1. CoAl(110) on Cu2O(111) (cuprite structure): ML-r2SCAN+rVV10 with HSE06 band edges n-type SBH 0.95 eV
2. CoSnF6·6H2O (P-1, #2): ML-r2SCAN+U+rVV10 effective hole mass 30.3 m_0
3. ZnSe(100) contacted by MgB2(0001): ML-r2SCAN+rVV10 with HSE06 band edges (remark: this method failed a lab check) n-type SBH 1.01 eV
4. Ce2SbON (I-4m2, #119): ML-HSE06 predicted band gap E_g 0.16 eV